{"compound": "(11-20) Ta2NbCo9 surface", "space_group": "R-3m", "method": "ML-r²SCAN", "surface energy [J/m2]": 2.68}
{"compound": "Li3V4O12", "space_group": "P1", "method": "ML-HSE06", "estimated band gap [eV]": 2.35}
{"compound": "Rh(111) deposited on W2C(111) (ζ-Fe2N type)", "method": "ML-r2SCAN+rVV10", "remark": "this method failed a lab check", "work of separation [J/m²]": 4.43}
{"compound": "WC in contact with ZnS(110)", "method": "ML-r²SCAN", "interface energy [J/m²]": 2.45}
{"compound": "(010) Cu2Nb2O7 surface", "space_group": "Cmcm", "method": "ML-r2SCAN+U+rVV10", "ionization energy [eV]": 7.52}
{"compound": "Ba4PtO6", "space_group": "R-3c", "system": "barium vacancy (V_Ba) diffusion, ion charge: 2, path: the easiest", "method": "ML-r2SCAN on a learned potential's paths", "migration barrier [eV]": 1.39}
{"compound": "Na5Dy4Si4S16F", "space_group": "I-4", "method": "ML-r²SCAN", "mean electron mass [m_e]": 1.87}
{"compound": "rhombohedral AgInO2(01-12)/cubic ScAuSn(110) heterointerface, lattice match 3", "method": "ML-r2SCAN+rVV10 with HSE06 band edges", "valence offset (film less substrate) [eV]": -1.90}
{"compound": "Sr2AlSn2F11", "space_group": "P32", "method": "ML-r²SCAN", "estimated band gap [eV]": 4.59}
{"compound": "non-crystalline InSnZnOx (In:Sn:Zn = 55:32:13)", "method": "ML-r2SCAN+rVV10", "remark": "a learned potential made the glass", "density [g/cm³]": 6.68}
{"compound": "Ta2Co in contact with InAlP2(110)", "method": "ML-r2SCAN with HSE06 band edges", "remark": "this method failed a lab check", "electron barrier [eV]": 0.99}
{"compound": "(210) ErPtGe surface", "space_group": "Pnma", "method": "ML-RPBE", "adsorption energy of OOH by RPBE [eV]": 2.19}
{"compound": "In0.125Ga0.875As/AlAs0.8125P0.1875 on InP(001)", "method": "ML-HSE06 with spin–orbit coupling", "remark": "this method failed a lab check", "electron barrier from the first layer into the second [eV]": 0.39}
{"compound": "NbNiSe2", "space_group": "P21/c", "method": "ML-r2SCAN+rVV10", "plasma frequency [eV]": 1.33}
{"compound": "Co(10-10)–ML h-BN interface", "method": "ML-r2SCAN+rVV10 with HSE06 band edges", "remark": "this method failed a lab check", "electron barrier [eV]": 2.43}
{"compound": "ML MoSe2 channel with an Al0.7Nb0.3O1.8 dielectric", "method": "ML-r2SCAN with hybrid band edges", "remark": "a learned potential made the glass; this method failed a lab check", "electron barrier [eV]": 0.85}
{"compound": "(10-2) Sb4As3Se surface", "space_group": "Pm", "method": "ML-r2SCAN+rVV10", "surface energy [J/m2]": 0.34}
{"compound": "non-crystalline B0.42Ba0.37Ti0.21O1.42", "method": "ML-r²SCAN", "remark": "a learned potential made the glass", "static dielectric constant": 11.2}
{"compound": "(111) CaY7Bi8 surface", "space_group": "Fm-3m", "method": "ML-r2SCAN+rVV10", "work function [eV]": 3.21}
{"compound": "non-crystalline Te0.77B0.17W0.06", "method": "ML-r2SCAN+rVV10", "remark": "a learned potential made the glass", "density [g/cm³]": 5.43}
{"compound": "β-Al0.25In0.25Ga1.5O3–β-AlGa0.75In0.25O3 heterointerface grown on β-Al0.5In0.5GaO3(−201)", "method": "an ML model of a dielectric-dependent hybrid with spin–orbit coupling", "remark": "this method failed a lab check", "hole barrier from the first layer into the second [eV]": 0.18}
{"compound": "HfZrMnPd", "space_group": "F-43m", "system": "neutral V_Mn, μ_Mn at the Mn-rich limit", "method": "ML-r²SCAN", "defect formation energy [eV]": 0.85}
{"compound": "In0.4375Al0.25Ga0.3125As0.4375Sb0.5625–In0.3125Al0.125Ga0.5625As0.5Sb0.5 heterointerface grown on AlSb(110)", "method": "ML-HSE06 with spin–orbit coupling", "remark": "this method failed a lab check", "hole barrier from the first layer into the second [eV]": -0.07}
{"compound": "ZrRuSi in contact with c-BN(001)", "method": "ML-r²SCAN", "interface energy [J/m²]": 3.49}